Surrogate-model predictions for possibly hypothetical materials (not first-principles results)

- InGaZnO4 (11-20)/GeS (100) interface: ML-r2SCAN+rVV10 with HSE06 band edges VBO (InGaZnO4 − GeS) -2.3 eV
- c-BN (110)/Ba2PbO4 (001) interface: ML-r2SCAN+rVV10 with HSE06 band edges VBO (BN − Ba2PbO4) 0.3 eV
- BaGeF6 (11-20)/Ba2HfS4 (001) interface: ML-r2SCAN+rVV10 with HSE06 band edges VBO (BaGeF6 − Ba2HfS4) -5.1 eV
- R-3m NaYS2(0001) on Pnma PbBr2(001): ML-r2SCAN+rVV10 with HSE06 band edges VBO (NaYS2 − PbBr2) 0.9 eV
- Ia-3 Sc2O3(110) on I4/mmm Bi2O2Se(103): ML-r2SCAN+rVV10 with HSE06 band edges VBO (Sc2O3 − Bi2O2Se) -1.8 eV
- c-BN (100)/SnF3 (100) interface: ML-r2SCAN+rVV10 with HSE06 band edges VBO (BN − SnF3) 0.9 eV
- LiAlSi (110)/SrWO4 (001) interface: ML-r2SCAN+rVV10 with HSE06 band edges VBO (LiAlSi − SrWO4) 5.1 eV
- F-43m GaSb(100) on Pnma Ca2GeO4(101): ML-r2SCAN+rVV10 with HSE06 band edges VBO (GaSb − Ca2GeO4) 4.0 eV